Surrogate-model predictions for known or invented materials (not calculations):

When the a-Al2O3–crystalline Hf3WC4 interface, with 7 O/nm² at the interface is calculated with ML-DFT (r2SCAN) (remark: a learned potential made the glass; this method failed a lab check), the metal gate effective work function is 4.2 eV. We ran ML-DFT (r2SCAN) on crystalline Ni3Al on amorphous Al2O3 (remark: a learned potential made the glass; this method failed a lab check) and found that its metal gate effective work function is 4.6 eV.